Task: estimate the ML-r²SCAN+U result for SrFe4O7 (P-31c) (at 300 K).
Answer: isotope-pure lattice thermal conductivity (LTC) 5.1 W/(m·K)